Machine-learning estimates, not calculations

{"formula": "titanium nitride (001) on top of Ti-terminated calcium titanate (010) (orthorhombic perovskite structure)", "xc": "ML-estimated r²SCAN+rVV10", "remark": "this method failed a lab check: a work of adhesion's change between two substrates", "ideal work of separation [J/m2]": 2.15}